Surrogate-model predictions

I4/mcm CuAl₂ (101)/Cmcm BaZnOS (010)
functional: surrogate r2SCAN+rVV10
remark: this method failed a lab check: work of separation
work of interfacial separation: 0.68 J m-2

Fd3̄m LaRh₂ (110)/Fd3̄m LaPt₂ (100)
functional: surrogate r2SCAN+rVV10
work of interfacial separation: 3.1 J m-2

Pm3̄m NbO (110)/P2₁/m Nb₂Se₃ (101̄)
functional: surrogate r2SCAN+rVV10
work of interfacial separation: 1.02 J m-2

P6₃/mcm Nb₅N₆ (0001)/Pm3̄m ThRh₃ (111)
functional: surrogate r2SCAN+rVV10
work of interfacial separation: 2.73 J m-2

Pm3̄m HoHg (111)/C2/c ZnSiO₃ (100)
functional: surrogate r2SCAN+rVV10
remark: this method failed a lab check: work of separation
work of interfacial separation: 2.88 J m-2

Pnma CsPbBr₃ (010)/Pm3̄m KMgF₃ (110)
functional: surrogate r2SCAN+rVV10
work of interfacial separation: 0.41 J m-2

P6₃/mmc Zr₂InN (0001)/Fm3̄m CdF₂ (111)
functional: surrogate r2SCAN+rVV10
remark: this method failed a lab check: work of separation
work of interfacial separation: 2.61 J m-2

Pm-3m ThTe(111) on R-3m MgB9N(0001)
functional: surrogate r2SCAN+rVV10
remark: this method failed a lab check: work of separation
work of interfacial separation: 3.14 J m-2

Pm3̄m ThRh₃ (100)/P4₂/mnm RuO₂ (100)
functional: surrogate r2SCAN+rVV10
work of interfacial separation: 3.28 J m-2

P2₁/m Ir₄Si₅ (001)/P3̄m1 CaZn₂P₂ (0001)
functional: surrogate r2SCAN+rVV10
remark: this method failed a lab check: work of separation
work of interfacial separation: 1.67 J m-2

Pm-3m LaMg(110) on P21/c Ca3WO6(001)
functional: surrogate r2SCAN+rVV10
remark: this method failed a lab check: work of separation
work of interfacial separation: 1.36 J m-2

Pmmn Cu3Al(021) on P6/mmm YbSi2(11-20)
functional: surrogate r2SCAN+rVV10
work of interfacial separation: 2 J m-2